Surrogate-model predictions for possibly hypothetical materials.

According to ML-DD-RSH-CAM, N on K's site in K3P6N11 (space group P4132) (remark: further charges may be stable) has a (1+/0) level relative to the valence band maximum of 1.97 eV.
At the ML-DD-RSH-CAM level, tin at the tellurium position in monoclinic Au2In2TeSe3 (space group C2) (remark: further charges may be stable) shows a (1+/0) level relative to the valence band maximum of 0.63 eV.
At the ML-hybrid DFT (HSE06) level, Co on Cu's site in NaCuTiS3 (space group Pnma) (remark: further charges may be stable) shows a (1+/0) level relative to the valence band maximum of 0.44 eV.
According to ML-DD-RSH-CAM, a phosphorus-site vacancy in monoclinic ZnGeSbP (space group Cc) (remark: further charges may be stable) has a (1+/0) level relative to the valence band maximum of 0.20 eV.
At the ML-hybrid DFT (HSE06) level, oxygen at the chlorine position in cubic Na6CdCl8 (space group Fm-3m) (remark: further charges may be stable) shows a (1+/0) level relative to the valence band maximum of 1.81 eV.
According to ML-r2SCAN with HSE06 band edges, Ni on Bi's site in Ca2Bi2O7 (space group Imma) (remark: further charges may be stable) has a (1+/0) level relative to the valence band maximum of 0.98 eV.
At the ML-r2SCAN with HSE06 band edges level, cobalt at the lithium position in tetragonal Li2CN2 (space group I4/mmm) (remark: further charges may be stable) shows a (1+/0) level relative to the valence band maximum of 2.77 eV.
At the ML-r2SCAN with HSE06 band edges level, a nitrogen-site vacancy in triclinic Sr3AuN3 (space group P-1) (remark: further charges may be stable) shows a (1+/0) level relative to the valence band maximum of 1.22 eV.
According to ML-hybrid DFT (HSE06), lanthanum at the barium position in hexagonal BaAl(BO3)F2 (space group P-62c) (remark: further charges may be stable) has a (1+/0) level relative to the valence band maximum of 7.41 eV.
According to ML-r2SCAN with HSE06 band edges, Zn on Ge's site in Hg2TiGeSi2O10 (space group P-1) (remark: further charges may be stable) has a (1+/0) level relative to the valence band maximum of 0.68 eV.
At the ML-hybrid DFT (HSE06) level, fluorine at the oxygen position in monoclinic Sr2GeO4 (space group P21/c) (remark: further charges may be stable) shows a (1+/0) level relative to the valence band maximum of 4.09 eV.
According to ML-r2SCAN with HSE06 band edges, Ag on Sb's site in KSbO3 (space group Pn-3) (remark: further charges may be stable) has a (1+/0) level relative to the valence band maximum of 1.01 eV.
At the ML-r2SCAN with HSE06 band edges level, niobium at the thorium position in tetragonal ThOSe (space group P4/nmm) (remark: further charges may be stable) shows a (1+/0) level relative to the valence band maximum of 0.53 eV.
According to ML-hybrid DFT (HSE06), Mg on Na's site in NaSmSe2 (space group R-3m) (remark: further charges may be stable; 4f levels left out) has a (1+/0) level relative to the valence band maximum of 2.53 eV.
At the ML-r2SCAN with HSE06 band edges level, Cl on O's site in Sr2CaMoO6 (space group P21/c) (remark: further charges may be stable) shows a (1+/0) level relative to the valence band maximum of 3.14 eV.
According to ML-r2SCAN with HSE06 band edges, tantalum on a lattice site in cubic Ge (space group Fd-3m) (remark: further charges may be stable) has a (1+/0) level relative to the valence band maximum of 0.37 eV.
At the ML-DD-RSH-CAM level, Nd on Zn's site in ZnO (space group P63mc) (remark: further charges may be stable; 4f levels left out) shows a (1+/0) level relative to the valence band maximum of 3.82 eV.
At the ML-DD-RSH-CAM level, Eu on Ag's site in CaAg2S2 (space group P-3m1) (remark: further charges may be stable) shows a (1+/0) level relative to the valence band maximum of 2.51 eV.
According to ML-r2SCAN+rVV10 with HSE06 band edges, iodine at the selenium position in monoclinic ordered MgTe0.5Se0.5 (space group Cm) (remark: further charges may be stable) has a (1+/0) level relative to the valence band maximum of 2.97 eV.
At the ML-hybrid DFT (HSE06) level, Sc vacancy in Li2ScPuSe4 (space group P2/m) (remark: further charges may be stable) shows a (1+/0) level relative to the valence band maximum of 0.25 eV.
At the ML-r2SCAN+rVV10 with HSE06 band edges level, magnesium at the copper position in orthorhombic KCuS (space group Pnma) (remark: further charges may be stable) shows a (1+/0) level relative to the valence band maximum of 1.94 eV.
According to ML-r2SCAN with HSE06 band edges, an arsenic self-interstitial in orthorhombic As2Se3 (space group Pna21) (remark: further charges may be stable) has a (1+/0) level relative to the valence band maximum of 1.41 eV.
According to ML-hybrid DFT (HSE06), cobalt at the calcium position in orthorhombic CaDy2O4 (space group Pnnm) (remark: further charges may be stable; 4f levels left out) has a (1+/0) level relative to the valence band maximum of 1.44 eV.
According to ML-hybrid DFT (HSE06), antisite selenium on the yttrium sublattice in orthorhombic Y2ZrSe5 (space group Pnma) (remark: further charges may be stable) has a (1+/0) level relative to the valence band maximum of 0.49 eV.